# ML estimates for possibly hypothetical materials

Within ML-r2SCAN+rVV10, Sc2Te2Se (Imm2) is found to have a bulk modulus of 41.9 GPa.
Ca₂PaGe₂P₂N₉ (C2/m, No. 12) was studied in ML-DFT-r2SCAN, where its bulk modulus equals 138 GPa.
Within ML-DFT-r2SCAN, B₃Ru₄C₃ (P6₃mc, No. 186) is found to have a bulk modulus of 339 GPa.
Mn₃PtZnGa₃ (Pmc2₁, No. 26) was studied in ML-DFT-r2SCAN, where its bulk modulus equals 102 GPa.